Surrogate-model predictions

We ran ML-estimated r2SCAN+rVV10 on Co(0001) bonded to Zr-terminated SrZrO3(101) (orthorhombic perovskite structure) (remark: this method failed a lab check: a work of adhesion's change between two substrates) and found that its work of separation W_sep is 1.6 J/m^2.
We ran ML-estimated r2SCAN+rVV10 on the orthorhombic ScAlN2(100) [wurtzite (11-20)]/orthorhombic TlAgTe(001) interface and found that its work of separation W_sep is 0.8 J/m^2.
When Cu(111) bonded to Ta-terminated Ta2N(10−11) (ε-Fe2N structure) is calculated with ML-estimated r2SCAN+rVV10 (remark: this method has passed no lab check, and failed one on pairs that react), the work of separation W_sep is 3.9 J/m^2.
We ran ML-estimated r2SCAN+rVV10 on R-3m TlBiS2(0001) on P-3m1 La2O2S(0001) and found that its work of separation W_sep is 0.3 J/m^2.